Surrogate-model predictions

Task: estimate the estimated HSE06 result for interstitial nitrogen paired with interstitial iron in diamond cubic Si (remark: shallow levels aren't counted).
Answer: (1+/0) CTL above the VBM 0.55 eV

Task: estimate the ML-estimated HSE06 result for iron hopping between interstitial positions in ordered ferroelectric Hf0.5Zr0.5O2 (q = +4).
Answer: migration barrier 2.48 eV

Task: estimate the surrogate HSE06 result for B on Si's site next to Mg on Si's site in 4H-SiC (space group P63mc).
Answer: pair binding energy (positive if bound) for (B_Si-Mg_Si)[1+] formed from B_Si[0] + Mg_Si[1+] 0.71 eV

Task: estimate the surrogate HSE06 result for a germanium-on-silicon substitution paired with a silver-on-silicon substitution in beta-Si3N4.
Answer: pair binding energy (positive if bound) for (Ag_Si-Ge_Si)[5−] formed from Ag_Si[3−] + Ge_Si[2−] -1.82 eV

Q: What does ML-r2SCAN give for carbon hopping between interstitial positions in wurtzite AlN (q = +4)?
A: The migration barrier is 1.81 eV.

Task: estimate the ML-HSE06 result for a selenium-on-nitrogen substitution paired with an aluminum-on-gallium substitution in wurtzite GaN (space group P63mc).
Answer: pair binding energy (positive if bound) for neutral defects -0.09 eV

Task: estimate the ML-HSE06 result for Hf on B's site next to Si on B's site in cubic BAs (space group F-43m).
Answer: pair binding energy (positive if bound) for Fermi energy at the conduction band edge -0.2 eV

Q: What does ML-predicted HSE06 give for C on B's site next to interstitial Cl in BN (space group F-43m) (remark: shallow levels aren't counted)?
A: The (0/2−) CTL above the VBM is 5.4 eV.